# ML estimates (not first-principles results)

According to ML-r²SCAN, TlH (space group Fm-3m, No. 225) has an electron polaron binding of 31 meV.